compound	method	remark	electron barrier height [eV]
Si0.9Ba0.1O1.9–Si interface	ML-r²SCAN with hybrid band edges	a learned potential made the glass; this method failed a lab check	2.59
Ca0.6Sr0.4O–4H-SiC interface	ML-r²SCAN with hybrid band edges	a learned potential made the glass; this method failed a lab check	-0.67
amorphous Y0.9Hf0.1O1.55 on Ga2AsSb	ML-r²SCAN with hybrid band edges	a learned potential made the glass; this method failed a lab check	2.29
Y0.6Al0.4O1.5–Ge interface	ML-r²SCAN with hybrid band edges	a learned potential made the glass; this method failed a lab check	2.76
amorphous Al0.6Mg0.4O1.3 on 4H-SiC	ML-r²SCAN with hybrid band edges	a learned potential made the glass; this method failed a lab check	0.69
Ca0.8Ga0.2O1.1–GaN interface	ML-r²SCAN with hybrid band edges	a learned potential made the glass; this method failed a lab check	1.04
Si2Ta2O9–InAlAs2 interface	ML-r²SCAN with hybrid band edges	a learned potential made the glass; this method failed a lab check	1.32
Ti0.9Dy0.1O1.95–Si3Ge interface	ML-r²SCAN with hybrid band edges	a learned potential made the glass; this method failed a lab check; 4f levels left out	0.37
Zr0.7Sc0.3O1.13N0.48–GaSb interface	ML-r²SCAN with hybrid band edges	a learned potential made the glass; this method failed a lab check	1.31
In0.9Hf0.1O1.55–3C-SiC interface	ML-r²SCAN with hybrid band edges	a learned potential made the glass; this method failed a lab check	-1.04
La0.6Zr0.4O1.7–GaN interface	ML-r²SCAN with hybrid band edges	a learned potential made the glass; this method failed a lab check	1.72
Al0.8Ge0.2O1.6–monolayer MoTe2 interface	ML-r²SCAN with hybrid band edges	a learned potential made the glass; this method failed a lab check	0.97
amorphous BLaO3 on 4H-SiC	ML-r²SCAN with hybrid band edges	a learned potential made the glass; this method failed a lab check	1.37
Si0.9Mg0.1O1.16N0.5–GaSb interface	ML-r²SCAN with hybrid band edges	a learned potential made the glass; this method failed a lab check	3.27
Si0.9Tb0.1O1.95–4H-SiC interface	ML-r²SCAN with hybrid band edges	a learned potential made the glass; this method failed a lab check; 4f levels left out	2.68
Hf0.8Ba0.2O1.8–GaN interface	ML-r²SCAN with hybrid band edges	a learned potential made the glass; this method failed a lab check	1.99